Fe2ScSbS5 [P21/c]; ML-r²SCAN+rVV10; hydrostatic bulk modulus: 43 GPa
LiGdSeTe [R3m]; ML-r²SCAN shifted to the HSE06 gap; birefringence at long wavelengths: 0.128
MgICl [P21/m]; ML-r²SCAN+rVV10 shifted to the HSE06 gap; birefringence at long wavelengths: 0.046
Zr2Ni2Mn [P4/mbm]; ML-r2SCAN; absorption of a small sphere in water (700 to 1350 nm): 4.76 μm²/μm³
CsCu4S3 [P4/mmm], neutral S vacancy, S-rich; ML-r2SCAN; change of net moment: 0.00 μB
IrLi2O4Rb2 [C2/m, monoclinic]; ML-r2SCAN; predicted gap slope with log volume: 0.61 eV
H2O6P2RbV [Cmc2_1, orthorhombic]; ML-r²SCAN+U; predicted least direct gap slope with log volume: 0.19 eV
WCrPd6 [P4/mmm]; ML-r2SCAN; spin polarisation of current: 8 %